{"compound": "KAlBr4 (potassium tetrabromoaluminate)", "space_group": "#52", "system": "(0 0 1) face", "method": "ML-r²SCAN", "VBM depth below vacuum [eV]": 7.46}
{"compound": "ClH2O2Rh(0 0 1) slab", "space_group": "#11", "method": "ML-r²SCAN+rVV10", "VBM depth below vacuum [eV]": 6.24}
{"compound": "NiO7Rb2V2(1 1 1) slab", "space_group": "#136", "method": "ML-r²SCAN+rVV10", "VBM depth below vacuum [eV]": 5.15}
{"compound": "CaHf4N6(1 3 0) slab", "space_group": "#63", "method": "ML-r²SCAN", "VBM depth below vacuum [eV]": 3.80}